Machine-learning estimates, not calculations

4H-SiC (P63mc), first-neighbour pair formed by the N_C substitutional defect and Sn at a site normally held by C
functional: ML-estimated HSE06
equilibrium binding energy at mid-gap: 0.27 eV

ferroelectric orthorhombic HfO2, N on the O sublattice in the first coordination shell of Se occupying one O site
functional: surrogate HSE06
binding energy of the pair in charge state -1: 0.13 eV

wurtzite ZnO, In on Zn's site next to interstitial Fe
functional: ML-HSE06
remark: shallow levels aren't counted
+3/+2 level below the conduction band minimum: 1.8 eV